Values estimated by a neural network:

We ran an ML model of the study of adsorption in HSE06 (starting from r²SCAN's structures) on a (0 0 1)-oriented La4ZrN4 surface [Pma2, orthorhombic] and found that its HSE06 adsorption energy of H is -1.01 eV. We ran ML-r2SCAN meta-GGA on TaNbCr2C4 [C2/m] and found that its estimated bandgap is 0.00 eV. When NiScAlS4 [P2/c, monoclinic] is calculated with ML-r²SCAN+rVV10, the hole effective mass m_p* is 1.10 m₀. We ran ML-r²SCAN+U on nickel orthosilicate [P6_3mc, hexagonal] and found that its shear modulus is 93 GPa. We ran ML-HSE06 + spin-orbit coupling on the InAlP (In content 68.75%)/SiGe (Ge content 84.375%) interface, pseudomorphic on Si0.6875Ge0.3125(110) (remark: this method failed a lab check) and found that its valence-band offset (In0.6875Al0.3125P minus Si0.15625Ge0.84375) is -0.90 eV. We ran ML-r2SCAN meta-GGA on a (1 0 2)-oriented LaPt2Ge2 surface [I4/mmm, tetragonal] and found that its E_surf is 1.03 J m-2. We ran ML-r2SCAN meta-GGA on the WTi–SiO2 interface (remark: a learned potential made the glass; this method failed a lab check) and found that its effective metal work function is 3.83 eV. When a film of Sb (0001) on Bi2Te2S (0001) is calculated with ML-r²SCAN+rVV10 with HSE06 band edges (remark: this method failed a lab check), the n-type barrier height is -0.70 eV. When CuHf2O5 [P-1, triclinic] (at 300 K) is calculated with ML-r2SCAN meta-GGA, the lattice thermal conductivity without isotope scattering is 5.5 W/m·K. When a (1 0 0)-oriented C7H10O6 surface [P2_1, monoclinic] is calculated with ML-r2SCAN meta-GGA, the E_surf is 0.10 J m-2. When Mn6SnO4F4 [Fm-3m, cubic] is calculated with ML-HSE06 hybrid DFT, the estimated bandgap is 2.37 eV. We ran ML-r2SCAN meta-GGA on Cu2Si [P-62m, hexagonal] and found that its ω_p is 5.23 eV.